Surrogate-model predictions

kagome CoSn(10-10)/D0a TaNi3(001) interface
functional: ML-estimated r2SCAN+rVV10
work per unit area to separate the interface into two free surfaces: 4.1 J/m^2